Q: What does ML-r2SCAN give for SnRhTiB in C2, No. 5?
A: The 700–1350 nm absorption cross section per volume of a sphere in water in the small-particle limit is 4.19 μm²/μm³.

Q: What does ML-r2SCAN give for Ag3Sc7 in C2/m, No. 12?
A: The 700–1350 nm absorption cross section per volume of a sphere in water in the small-particle limit is 5.91 μm²/μm³.

Q: What does ML-r2SCAN give for RhZr2Ag in Immm, No. 71?
A: The 700–1350 nm absorption cross section per volume of a sphere in water in the small-particle limit is 4.72 μm²/μm³.

Task: estimate the ML-r2SCAN result for CuRu5Y6 in Immm, No. 71.
Answer: 700–1350 nm absorption cross section per volume of a sphere in water in the small-particle limit 6.24 μm²/μm³

Task: estimate the ML-r2SCAN result for LaRhAl4 in Pmma.
Answer: 700–1350 nm absorption cross section per volume of a sphere in water in the small-particle limit 3.03 μm²/μm³

Task: estimate the ML-r2SCAN result for InVFe2 in P-6m2, No. 187.
Answer: 700–1350 nm absorption cross section per volume of a sphere in water in the small-particle limit 4.39 μm²/μm³

Task: estimate the ML-r2SCAN result for Ti3Ni3Te2Pt6 in P-62m, No. 189.
Answer: 700–1350 nm absorption cross section per volume of a sphere in water in the small-particle limit 3.40 μm²/μm³

Task: estimate the ML-r2SCAN+rVV10 result for IrLaCl in R-3m, No. 166.
Answer: 700–1350 nm absorption cross section per volume of a sphere in water in the small-particle limit 3.57 μm²/μm³

Task: estimate the ML-r2SCAN result for Tc4Y10N3 in Amm2, No. 38.
Answer: 700–1350 nm absorption cross section per volume of a sphere in water in the small-particle limit 5.29 μm²/μm³

Task: estimate the ML-r2SCAN result for YBiCe2 in R3m, No. 160.
Answer: 700–1350 nm absorption cross section per volume of a sphere in water in the small-particle limit 5.55 μm²/μm³

Task: estimate the ML-r2SCAN result for Pt6Fe3Sc4Y in P4/mmm, No. 123.
Answer: 700–1350 nm absorption cross section per volume of a sphere in water in the small-particle limit 4.83 μm²/μm³

Q: What does ML-r2SCAN give for PdMnIrZn in F-43m?
A: The 700–1350 nm absorption cross section per volume of a sphere in water in the small-particle limit is 4.61 μm²/μm³.

Task: estimate the ML-r2SCAN+U result for Ca3YFe2O9 in P-1.
Answer: 700–1350 nm absorption cross section per volume of a sphere in water in the small-particle limit 7.39 μm²/μm³

Task: estimate the ML-r2SCAN result for Ni2HfMg3 in Pmc21, No. 26.
Answer: 700–1350 nm absorption cross section per volume of a sphere in water in the small-particle limit 4.75 μm²/μm³

Task: estimate the ML-r2SCAN result for PaAlInNi2Ge6 in P-1.
Answer: 700–1350 nm absorption cross section per volume of a sphere in water in the small-particle limit 3.67 μm²/μm³

Task: estimate the ML-r2SCAN result for ordered Sr0.5Ca0.5Al2 in P-43n, No. 218.
Answer: 700–1350 nm absorption cross section per volume of a sphere in water in the small-particle limit 4.87 μm²/μm³

Task: estimate the ML-r2SCAN result for BaMg11Ni in Pmma.
Answer: 700–1350 nm absorption cross section per volume of a sphere in water in the small-particle limit 3.16 μm²/μm³

Task: estimate the ML-r2SCAN result for Ca2ScMgS4 in C2/m.
Answer: 700–1350 nm absorption cross section per volume of a sphere in water in the small-particle limit 19.4 μm²/μm³

Q: What does ML-r2SCAN give for ZnHf4La2P3 in P2/m, No. 10?
A: The 700–1350 nm absorption cross section per volume of a sphere in water in the small-particle limit is 6.39 μm²/μm³.

Task: estimate the ML-r2SCAN result for InPtBa in P-62m, No. 189.
Answer: 700–1350 nm absorption cross section per volume of a sphere in water in the small-particle limit 6.86 μm²/μm³

Q: What does ML-r2SCAN give for Mn8Nb36Si7 in P63/mmc?
A: The 700–1350 nm absorption cross section per volume of a sphere in water in the small-particle limit is 3.32 μm²/μm³.

Q: What does ML-r2SCAN give for PtScBaO6 in P312, No. 149?
A: The 700–1350 nm absorption cross section per volume of a sphere in water in the small-particle limit is 4.84 μm²/μm³.

Q: What does ML-r2SCAN+rVV10 give for TiCu3P2 in P-3m1?
A: The 700–1350 nm absorption cross section per volume of a sphere in water in the small-particle limit is 4.85 μm²/μm³.

Q: What does ML-r2SCAN give for Nb3Sr2P in Pmm2, No. 25?
A: The 700–1350 nm absorption cross section per volume of a sphere in water in the small-particle limit is 5.83 μm²/μm³.

Q: What does ML-r2SCAN+rVV10 give for PtAuTe4 in P2/m?
A: The 700–1350 nm absorption cross section per volume of a sphere in water in the small-particle limit is 3.56 μm²/μm³.

Q: What does ML-r2SCAN give for SnSc6S4 in Cmcm, No. 63?
A: The 700–1350 nm absorption cross section per volume of a sphere in water in the small-particle limit is 7.15 μm²/μm³.

Task: estimate the ML-r2SCAN result for AuCuSc in I4mm, No. 107.
Answer: 700–1350 nm absorption cross section per volume of a sphere in water in the small-particle limit 6.49 μm²/μm³

Task: estimate the ML-r2SCAN result for Ba7Ru8O24 in C2/m.
Answer: 700–1350 nm absorption cross section per volume of a sphere in water in the small-particle limit 10.5 μm²/μm³

Q: What does ML-r2SCAN give for Pd3CuIn2Zn2Tm in P-62m, No. 189?
A: The 700–1350 nm absorption cross section per volume of a sphere in water in the small-particle limit is 3.78 μm²/μm³.

Task: estimate the ML-r2SCAN result for PdSrGe3 in P2/m, No. 10.
Answer: 700–1350 nm absorption cross section per volume of a sphere in water in the small-particle limit 6.22 μm²/μm³

Task: estimate the ML-r2SCAN+rVV10 result for Nb6RbSe8 in P-3, No. 147.
Answer: 700–1350 nm absorption cross section per volume of a sphere in water in the small-particle limit 2.87 μm²/μm³

Q: What does ML-r2SCAN give for AuGa7Ba3 in P21/m, No. 11?
A: The 700–1350 nm absorption cross section per volume of a sphere in water in the small-particle limit is 4.97 μm²/μm³.